## K4La3CeS8 (space group P-62c)
ML-r²SCAN+rVV10 shifted to the HSE06 gap results
index of refraction along c at a wavelength of 589 nm: 2.00

## InCsMgF6 (space group P42nm)
ML-r²SCAN shifted to the HSE06 gap results
index of refraction along c at a wavelength of 589 nm: 1.45